Estimated by a model fitted to DFT

Formula	Method	Remark	Result
cubic NiSi2(110) on cubic ZrB12(100)	ML-estimated r²SCAN+rVV10	-	separation work 2.5 J/m2
Fm-3m Li2S(110) on Cmcm AgCuS(010)	ML-estimated r²SCAN+rVV10	-	separation work 0.4 J/m2
tetragonal Pd4Se(110) on tetragonal Zr3Ge(100)	ML-estimated r²SCAN+rVV10	-	separation work 4.8 J/m2
tetragonal GeO2(100) on orthorhombic OsAs2(101)	ML-estimated r²SCAN+rVV10	-	separation work 1.1 J/m2
P-62m Pt2Ge(10-11) on I4/mmm CaO2(001)	ML-estimated r²SCAN+rVV10	this method failed a lab check: work of separation	separation work 1.1 J/m2
tetragonal Ir3Si(110) on hexagonal Os(0001)	ML-estimated r²SCAN+rVV10	-	separation work 5.7 J/m2
hexagonal Re(10-11) on hexagonal MnTe(10-10)	ML-estimated r²SCAN+rVV10	this method failed a lab check: work of separation	separation work 2.1 J/m2
Fddd RuAl2(001) on Pnma SnSe(100)	ML-estimated r²SCAN+rVV10	-	separation work 1.2 J/m2
tetragonal WSi2(110) on cubic Nb(111)	ML-estimated r²SCAN+rVV10	-	separation work 4.3 J/m2
tetragonal La2BiO2(103) on tetragonal RbN3(101)	ML-estimated r²SCAN+rVV10	this method failed a lab check: work of separation	separation work 0.7 J/m2
cubic PrCd(100) on tetragonal CuMnAs(100)	ML-estimated r²SCAN+rVV10	-	separation work 2.2 J/m2
Cu(111) on PbO(001) (litharge structure)	ML-estimated r²SCAN+rVV10	this method failed a lab check: a work of adhesion's change between two substrates	ideal work of separation (W_sep) 0.8 J/m2
trigonal NiTe2(0001) on hexagonal Co(0001)	ML-estimated r²SCAN+rVV10	-	separation work 2 J/m2
P6/mmm LaZn5(10-10) on I4/mcm Mo2B(211)	ML-estimated r²SCAN+rVV10	-	separation work 3.2 J/m2
hexagonal CuScO2(10-10) on trigonal Tm2O2S(0001)	ML-estimated r²SCAN+rVV10	-	separation work 1.2 J/m2
hexagonal Ti(10-11) on orthorhombic Ca2SnO4(010)	ML-estimated r²SCAN+rVV10	this method failed a lab check: work of separation	separation work 5 J/m2